Estimated by a model fitted to DFT

With estimated r²SCAN+rVV10, we obtain for P-43m Cu3TaSe4(110) on R-3 CaSnO3(10-14) a work per unit area to separate the interface into two free surfaces of 0.99 J m⁻².
With estimated r²SCAN+rVV10, we obtain for P63/mmc NiSb(0001) on P4/mmm CuAu(110) a work per unit area to separate the interface into two free surfaces of 2.85 J m⁻².
Calculations on SrNb4O6(001) grown on Ba2ZnO3(001) with estimated r²SCAN+rVV10 (remark: this method failed a lab check: work of separation) yield a work per unit area to separate the interface into two free surfaces of 1.28 J m⁻².
Calculations on TbMg(110) grown on RbBr(100) with estimated r²SCAN+rVV10 (remark: this method failed a lab check: work of separation) yield a work per unit area to separate the interface into two free surfaces of 0.31 J m⁻².
With estimated r²SCAN+rVV10, we obtain for TbAs(100) grown on ErSb(100) a work per unit area to separate the interface into two free surfaces of 0.97 J m⁻².
With estimated r²SCAN+rVV10, we obtain for Pt3Te4(0001) grown on InP(111)B (remark: this method failed a lab check: work of separation) a work per unit area to separate the interface into two free surfaces of 0.49 J m⁻².
With estimated r²SCAN+rVV10, we obtain for Rb2Te(111) grown on Ba3As2O8(0001) a work per unit area to separate the interface into two free surfaces of 0.7 J m⁻².
Calculations on PdTe2(0001) grown on KYS2(0001) with estimated r²SCAN+rVV10 (remark: this method failed a lab check: work of separation) yield a work per unit area to separate the interface into two free surfaces of 0.32 J m⁻².
Calculations on WN(10-12) grown on YPd3(111) with estimated r²SCAN+rVV10 yield a work per unit area to separate the interface into two free surfaces of 3.47 J m⁻².
With estimated r²SCAN+rVV10, we obtain for Pnma IrGe(001) on P63/mmc Ta2AlC(0001) a work per unit area to separate the interface into two free surfaces of 4.46 J m⁻².
With estimated r²SCAN+rVV10, we obtain for Ru2Si(100) grown on Pt2Ge3(100) a work per unit area to separate the interface into two free surfaces of 4.06 J m⁻².
Calculations on Mg3Sb2(0001) grown on cubic ZnS(111)A with estimated r²SCAN+rVV10 yield a work per unit area to separate the interface into two free surfaces of 1.02 J m⁻².
Calculations on CuPd(110) on HfSi(111) (FeB structure) with estimated r²SCAN+rVV10 (remark: this method has passed no lab check, and failed one on pairs that react) yield a reversible work per unit area to separate the interface into two free surfaces of 3.58 J m⁻².
With estimated r²SCAN+rVV10, we obtain for Pm-3m Ti3InN(111) on P63/mmc InGaO3(0001) (remark: this method failed a lab check: work of separation) a work per unit area to separate the interface into two free surfaces of 3.52 J m⁻².
With estimated r²SCAN+rVV10, we obtain for YMg(100) grown on Sb2Se3(100) (remark: this method failed a lab check: work of separation) a work per unit area to separate the interface into two free surfaces of 3.61 J m⁻².
Calculations on Fm-3m PbS(100) on Pnma SrSnO3(101) with estimated r²SCAN+rVV10 yield a work per unit area to separate the interface into two free surfaces of 1.56 J m⁻².